Machine-learning estimates, not calculations

crystal	space group	case	theory	remark	result
HfO2	Pca21	Li_Hf-Cu_i pair	surrogate HSE06	shallow levels aren't counted	E(-2/-4) − E_VBM 5.64 eV
hexagonal La2O3	P-3m1	first-neighbour pair formed by Cu on the La sublattice and the O_La substitutional defect	ML-HSE06	-	binding energy for Cu_La(-2) + O_La(+1) → Cu_La–O_La(-1) 0.92 eV
beta-Ga2O3	C2/m	Ga on O's site next to Zn on Ga's site	surrogate HSE06	shallow levels aren't counted	ε(+4/+2) − E_V 2.07 eV
GaSb	-	diffusing Hf interstitials [+1], zinc-blende	ML-predicted r2SCAN	-	migration barrier 1.55 eV
crystalline InGaZnO4, with Ga and Zn ordered in rows	-	nearest-neighbour pair of a single Sc atom replacing Zn and the I_O substitutional defect	ML-estimated HSE06	shallow levels aren't counted	+3/+2 level relative to the VBM 0.08 eV
SiGe, ordered as zinc blende (the real alloy is random)	-	complex of antimony on the silicon site and a chromium atom at an interstitial site	ML-predicted HSE06	shallow levels aren't counted	transition level above valence band (+2/+1) 0.43 eV
CdTe	F-43m	Si hopping via vacancies, zinc-blende, on Cd's site, paired with a vacancy of Cd, charge 0	ML-estimated HSE06	-	migration energy 2.06 eV
4H-SiC	P63mc	complex of Na substituting for C and one F atom in an interstitial position at nearest-neighbour separation	surrogate HSE06	-	E_B (neutral) 3.56 eV
rutile TiO2	-	Ta atom occupying a Ti site next to a H_i interstitial	ML-predicted HSE06	-	complex binding energy, Ta_Ti(+1) + H_i(+1) → Ta_Ti–H_i(+2) -0.06 eV
C	Fd-3m	V_C-Cl_i pair	ML-HSE06	-	fixed-charge binding energy for v_C(-1) + Cl_i(-1) → v_C–Cl_i(-2) 6.95 eV
bixbyite In2O3	Ia-3	interstitial F next to interstitial Mn	ML-estimated HSE06	shallow levels aren't counted	+3/+2 ionization level above the VBM 0.73 eV
silicon	-	Pt-on-Si substitution and one Si atom in an interstitial position side by side	estimated HSE06	shallow levels aren't counted	+1/0 charge-state transition energy above the VBM 0.42 eV
h-BN	P63/mmc	Mg_B-C_i complex	estimated HSE06	-	association energy for Mg_B(-1) + C_i(0) → Mg_B–C_i(-1) 1.39 eV
wurtzite GaN	-	Nb on Ga moving with a neighbouring V_Ga in the -1 charge state	surrogate r2SCAN	-	rate-limiting migration barrier 2.66 eV
zinc-blende InP	F-43m	Al atom occupying an In site next to substitutional Mg on the In sublattice	estimated HSE06	-	binding energy at E_F = the valence band's top -0.01 eV
rutile SnO2	-	Ca substituting for Sn adjacent to a single In atom replacing Sn	ML-predicted HSE06	shallow levels aren't counted	transition level above valence band (+1/0) 0.37 eV
quartz-type GeO2	-	substitutional Ta on the Ge sublattice next to an extra, interstitial O atom	ML-estimated HSE06	-	charge-conserving binding energy for Ta_Ge(+1) + O_i(-1) → Ta_Ge–O_i(0) 1.74 eV
α-quartz SiO2	P3221	P at a site normally held by Si with an interstitial Na atom as its nearest neighbour	surrogate HSE06	-	complex binding energy with E_F at the conduction band's bottom 0.53 eV
zinc-blende GaAs	-	Cl_As-Mo_Ga complex	surrogate HSE06	-	binding energy when E_F lies at the valence band's top -0.4 eV
alpha-Al2O3	R-3c	Ga on Al's site next to La on Al's site	ML-estimated HSE06	shallow levels aren't counted	position of the +1/0 level above the VBM 0.87 eV
zinc-blende GaP	F-43m	Se in place of one P atom next to substitutional Ta on the Ga sublattice	surrogate HSE06	-	complex binding energy for total charge +3 -0.97 eV
In0.5Ga0.5As, with In and Ga in alternate (001) planes (the real alloy is mostly random)	-	N_As-P_As complex	ML-estimated HSE06	-	neutral complex dissociation energy -0.01 eV
ZrSiO4	-	I_int in the +3 charge state, zircon-type	ML-predicted HSE06	-	migration barrier 0.85 eV
Ge-I	-	Mg at a Ge site paired with substitutional Si on the Ge sublattice	surrogate HSE06	-	neutral-state association energy -0.03 eV
baddeleyite (ZrO2)	-	first-neighbour pair formed by one Be atom in an interstitial position and Ca substituting for Zr	surrogate HSE06	-	binding energy for Ca_Zr(-2) + Be_i(+2) → Ca_Zr–Be_i(0) 1.3 eV
wurtzite BeO	-	1NN complex of substitutional Br on the O site with I at a site normally held by O	ML-estimated HSE06	-	binding energy (positive if they attract) (Br_O(+1) + I_O(+1) → Br_O–I_O(+2)) -0.33 eV
litharge-type SnO	-	+2 state of the C interstitial	ML-r2SCAN	-	hopping barrier for long-range diffusion 1.03 eV
C54 TiSi2	-	Au_Ti–V_Ti pair	ML-r2SCAN	-	migration barrier 4.63 eV